Machine-learning estimates, not calculations

Fd-3m LuIr2(111) on P-3m1 MgO2H2(0001) was studied in estimated r²SCAN+rVV10 (remark: this method failed a lab check: work of separation), where its work of separation equals 1.63 J/m².
Zr₃Te(110) grown on Pt(110) was studied in estimated r²SCAN+rVV10, where its work of separation equals 6.52 J/m².
Within estimated r²SCAN+rVV10, Pnma Co2Si(100) on P63/m Nb3Te4(10-10) is found to have a work of separation of 2.43 J/m².
Within estimated r²SCAN+rVV10, SrSn(010) grown on SrCaSi(100) (remark: this method failed a lab check: work of separation) is found to have a work of separation of 0.94 J/m².
Within estimated r²SCAN+rVV10, ZrN(100) grown on cubic SrZrO₃(100) (remark: this method failed a lab check: work of separation) is found to have a work of separation of 1.62 J/m².
Within estimated r²SCAN+rVV10, hexagonal Co(0001) grown on ZnGeP₂(110) (remark: this method failed a lab check: work of separation) is found to have a work of separation of 2.72 J/m².
Within estimated r²SCAN+rVV10, I4/mcm Cr5B3(101) on Fd-3m Si(100) (remark: this method failed a lab check: work of separation) is found to have a work of separation of 3.79 J/m².
Os(0001) grown on LaBr₃(10-10) was studied in estimated r²SCAN+rVV10 (remark: this method failed a lab check: work of separation), where its work of separation equals 0.46 J/m².
P42/mnm IrO2(100) on P213 ZrOS(110) was studied in estimated r²SCAN+rVV10 (remark: this method failed a lab check: work of separation), where its work of separation equals 1.97 J/m².
LaNi₂(110) grown on Sb₂Se₃(100) was studied in estimated r²SCAN+rVV10 (remark: this method failed a lab check: work of separation), where its work of separation equals 2.14 J/m².
CuAu(101) on TiSi2(111) (C49 structure) was studied in estimated r²SCAN+rVV10 (remark: this method has passed no lab check, and failed one on pairs that react), where its work of separation equals 2.38 J/m².
Within estimated r²SCAN+rVV10, Fm-3m Au(111) on Pnma YCuS2(001) (remark: this method failed a lab check: work of separation) is found to have a work of separation of 0.74 J/m².